The numbers that follow are not calculations or measurements: all are machine-learned estimates of what the specified method would give. Some random noise has been added.

The ML-estimated DFT (r2SCAN) prediction for the best-site segregation energy of Y$_{2}$In (relaxed from COD 1539401) on Si (111) with B at a site normally held by Si at the interface (remark: an idealized interface) is about -1.2 eV.
The ML-estimated DFT (r2SCAN) value of the segregation energy (final minus initial energy as the dopant leaves the semiconductor interior for the best interface site) for the Sn-on-Si substitution sitting between the a-HfO$_{1.22}$N$_{0.52}$ film and the SiGe (001) surface (remark: an idealized interface; a learned potential made the glass) is 0.1 eV.
We consider Mn at an interstitial site at the boundary between SiGe (001) and a film of NbSi$_{2}$ (CrSi2 type) (remark: an idealized interface), for which the ML-estimated DFT (r2SCAN) dopant segregation energy (positive if the dopant prefers the semiconductor interior to every interface site) is -3.3 eV.
The ML-estimated DFT (r2SCAN) value of the segregation energy (negative when the best interface site is more stable than a site inside the semiconductor) for a substitutional Sn atom at the Si (001) face beneath a layer of a-Sc$_{0.9}$Al$_{0.1}$O$_{1.5}$ (remark: an idealized interface; a learned potential made the glass) is about 0.2 eV.
Modelling the Hf$_{4}$CuSi$_{4}$ (relaxed from COD 7213544)/Si (001) interface with the Zr interstitial (remark: an idealized interface) with ML-estimated DFT (r2SCAN), one finds that the interfacial segregation energy is -3.0 eV.
